{"compound": "amorphous Si52Ti27Al21 oxynitride with 45% N", "method": "ML-r2SCAN with HSE06's shift", "remark": "a learned potential made the glass; this method failed a lab check", "predicted Tauc band gap [eV]": 3.5}
{"compound": "SiLaYON glass (18 at.% Si, 12.3 at.% La, 10.7 at.% Y, 36 at.% O and 23 at.% N)", "method": "ML-r2SCAN", "remark": "a learned potential made the glass", "predicted electronic gap counting tail states [eV]": 3.1}
{"compound": "Sr3Co4Ga4", "space_group": "Immm, no. 71", "method": "ML-r2SCAN", "predicted band gap [eV]": 0.0}
{"compound": "Na2Tl2GaCu7O8", "space_group": "P6_3, no. 173", "method": "ML-r2SCAN", "r2SCAN-calculated ε_inf": 5.3}
{"compound": "Ca2Mo3O8", "space_group": "P4_332, no. 212", "system": "Ca hopping between interstitial positions, ion charge: 2, path: the easiest", "method": "ML-HSE06 on a learned potential's paths", "migration energy barrier [eV]": 0.9}
{"compound": "Ra2MnZrO6", "space_group": "Fm-3m, no. 225", "method": "ML-r2SCAN+U", "remark": "without LO-TO splitting", "top zone-centre optical mode [cm⁻¹]": 709}
{"compound": "Ca2LaZn", "space_group": "Cmcm, no. 63", "system": "(010) slab", "method": "ML-r2SCAN", "electron work function [eV]": 2.8}
{"compound": "MgBeS2", "space_group": "Cm, no. 8", "system": "interstitial S (S(i))", "method": "ML-HSE06", "remark": "further charges may be stable", "charge-state transition level (0/+) referenced to the VBM [eV]": 0.6}
{"compound": "PtSe2 (0001) on an AgGaSe2 (101) substrate", "method": "ML-r2SCAN+rVV10 with HSE06 band edges", "remark": "this method failed a lab check", "n-type Schottky barrier height [eV]": 0.7}
{"compound": "FeCu3Rh4O12", "space_group": "P-1, no. 2", "method": "ML-r2SCAN+U", "predicted band gap [eV]": 0.0}
{"compound": "Mg3P2 (100)/FeP2 (010) junction", "method": "ML-r2SCAN+rVV10", "remark": "this method failed a lab check", "work per unit area to separate the interface into two free surfaces [J/m2]": 1.3}
{"compound": "KCaBiF6", "space_group": "P-6", "method": "ML-r2SCAN", "bulk modulus B [GPa]": 72}
{"compound": "CePa3Se8", "space_group": "R-3m", "method": "ML-r2SCAN+rVV10", "bare plasma frequency ω_pl [eV]": 0.7}
{"compound": "tin germanium zinc oxide glass (Ge/(Sn+Ge+Zn) = 0.24, Zn/(Sn+Ge+Zn) = 0.05)", "method": "ML-r2SCAN", "remark": "a learned potential made the glass", "dielectric constant κ (static)": 13}
{"compound": "Zn7CdGa8O20", "space_group": "P3m1, no. 156", "method": "ML-r2SCAN", "total (electronic + ionic) dielectric constant": 12}
{"compound": "Ti3C2Cl2 contact to ML phosphorene", "method": "ML-r2SCAN+rVV10 with HSE06 band edges", "remark": "this method failed a lab check", "n-type Schottky barrier height [eV]": 0.7}